Estimates for ideal, clean interfaces

{"compound": "orthorhombic CrB(111) on top of hexagonal LaZn5(10-10)", "method": "surrogate r²SCAN+rVV10", "work of separation [J/m²]": 2.81}
{"compound": "tetragonal IrO2(110) on top of cubic SrS(100)", "method": "surrogate r²SCAN+rVV10", "remark": "this method failed a lab check: work of separation", "work of separation [J/m²]": 1.04}
{"compound": "tetragonal Ta2Ni(101) on top of tetragonal NbIr(110)", "method": "surrogate r²SCAN+rVV10", "work of separation [J/m²]": 5.29}
{"compound": "cubic HfMo2(111) on top of cubic TbHg(111)", "method": "surrogate r²SCAN+rVV10", "work of separation [J/m²]": 4}
{"compound": "cubic Nb3Ge(110) on top of cubic Nb3Pt(110)", "method": "surrogate r²SCAN+rVV10", "work of separation [J/m²]": 5.26}
{"compound": "monoclinic Cu2GeSe3(010) on top of orthorhombic ZrGeTe4(010)", "method": "surrogate r²SCAN+rVV10", "work of separation [J/m²]": 0.34}
{"compound": "P4/mmm TaRu(110) on R-3 TiNb3O6(10-11)", "method": "surrogate r²SCAN+rVV10", "remark": "this method failed a lab check: work of separation", "work of separation [J/m²]": 2.08}
{"compound": "cubic LaSn3(100) on top of orthorhombic P(010)", "method": "surrogate r²SCAN+rVV10", "remark": "this method failed a lab check: work of separation", "work of separation [J/m²]": 1}
{"compound": "rhombohedral Ba2PCl(10-14) on top of tetragonal SnO2(110)", "method": "surrogate r²SCAN+rVV10", "work of separation [J/m²]": 1.45}
{"compound": "monoclinic ScTaO4(110) on top of cubic UO3(110)", "method": "surrogate r²SCAN+rVV10", "work of separation [J/m²]": 1.21}
{"compound": "hexagonal V2GaC(10-10) on top of tetragonal HfSiO4(100)", "method": "surrogate r²SCAN+rVV10", "remark": "this method failed a lab check: work of separation", "work of separation [J/m²]": 0.67}
{"compound": "hexagonal Pt2Ge(10-10) on top of hexagonal SrAg5(0001)", "method": "surrogate r²SCAN+rVV10", "work of separation [J/m²]": 2.58}
{"compound": "cubic LuRh2(110) on top of cubic KF(100)", "method": "surrogate r²SCAN+rVV10", "remark": "this method failed a lab check: work of separation", "work of separation [J/m²]": 0.8}
{"compound": "cubic HfRu(110) on top of cubic NbIr3(110)", "method": "surrogate r²SCAN+rVV10", "work of separation [J/m²]": 5.22}
{"compound": "cubic ZnSe(110) on top of tetragonal BaHfN2(001)", "method": "surrogate r²SCAN+rVV10", "work of separation [J/m²]": 0.6}
{"compound": "cubic TmIn3(100) on top of cubic AgI(110)", "method": "surrogate r²SCAN+rVV10", "remark": "this method failed a lab check: work of separation", "work of separation [J/m²]": 0.96}
{"compound": "cubic VIr3(100) on top of hexagonal LaGa2(0001)", "method": "surrogate r²SCAN+rVV10", "work of separation [J/m²]": 4.16}
{"compound": "hexagonal Be(10-10) on top of orthorhombic PdGe(111)", "method": "surrogate r²SCAN+rVV10", "work of separation [J/m²]": 2.82}
{"compound": "tetragonal Ta2Ni(110) on top of orthorhombic HfSi2(010)", "method": "surrogate r²SCAN+rVV10", "work of separation [J/m²]": 5.04}
{"compound": "P21/c MoO2(10-1) on I41/amd Sn(100)", "method": "surrogate r²SCAN+rVV10", "work of separation [J/m²]": 0.74}
{"compound": "cubic LaMg3(100) on top of TiSi2(021) (Cmcm)", "method": "surrogate r²SCAN+rVV10", "work of separation [J/m²]": 2.22}
{"compound": "interface between Al(111) and Al-terminated Ti2AlN(0001)", "method": "surrogate r²SCAN+rVV10", "remark": "this method has passed no lab check, and failed one on pairs that react", "work of separation [J/m²]": 2.13}
{"compound": "hexagonal MnSb(10-11) on top of tetragonal WSi2(001)", "method": "surrogate r²SCAN+rVV10", "work of separation [J/m²]": 2.31}
{"compound": "cubic BaSnO3(110) on top of rhombohedral Ba2BiSbO6(01-12)", "method": "surrogate r²SCAN+rVV10", "work of separation [J/m²]": 1.11}
{"compound": "cubic SmRh(111) on top of hexagonal Pd2Si(0001)", "method": "surrogate r²SCAN+rVV10", "work of separation [J/m²]": 3.13}
{"compound": "orthorhombic PtSi(011) on top of cubic NaH(100)", "method": "surrogate r²SCAN+rVV10", "remark": "this method failed a lab check: work of separation", "work of separation [J/m²]": 1.09}
{"compound": "Pm-3m ZrRh3(100) on Fm-3m CdF2(110)", "method": "surrogate r²SCAN+rVV10", "remark": "this method failed a lab check: work of separation", "work of separation [J/m²]": 2.15}
{"compound": "trigonal Pr2O2S(01-11) on top of rhombohedral RbErS2(10-11)", "method": "surrogate r²SCAN+rVV10", "work of separation [J/m²]": 0.93}
{"compound": "hexagonal AuSn(10-11) on top of trigonal HfSe2(0001)", "method": "surrogate r²SCAN+rVV10", "remark": "this method failed a lab check: work of separation", "work of separation [J/m²]": 0.52}
{"compound": "Pm-3m TbMg(111) on Pm-3n V3Ge(110)", "method": "surrogate r²SCAN+rVV10", "work of separation [J/m²]": 3.09}
{"compound": "tetragonal La2Pd2O5(100) on top of monoclinic Ag2SiS3(10-1)", "method": "surrogate r²SCAN+rVV10", "work of separation [J/m²]": 0.91}
{"compound": "orthorhombic CdP2(010) on top of tetragonal KAlF4(001)", "method": "surrogate r²SCAN+rVV10", "work of separation [J/m²]": 0.48}